## Mg7Zr6N10 (P63/mmc)
ML-r²SCAN results
shear modulus μ: 115 GPa